Machine-learning estimates, not calculations

ML-predicted HSE06 predicts that the first-neighbour pair formed by I on the Si sublattice and a single B atom replacing C in 4H-SiC (remark: shallow levels aren't counted) has a (+2/+1) level measured from the valence band maximum of 1.72 eV.